Machine-learning estimates, not calculations

## tetragonal Ti₂N (110) with a cubic TaN (100) overlayer
estimated r2SCAN+rVV10 results
work of separation: 3.93 J/m²

## antifluorite-type Na₂O (110) with a K (110) overlayer
estimated r2SCAN+rVV10 results
remark: this method failed a lab check: a work of adhesion's change between two substrates
work of separation: 0.46 J/m²

## tetragonal W₅Si₃ (110) with an orthorhombic HfSi (001) overlayer
estimated r2SCAN+rVV10 results
work of separation: 3.66 J/m²

## monoclinic In₂Ge₂O₇ (010) with a hexagonal HfB₂ (101̄1) overlayer
estimated r2SCAN+rVV10 results
remark: this method failed a lab check: work of separation
work of separation: 1.95 J/m²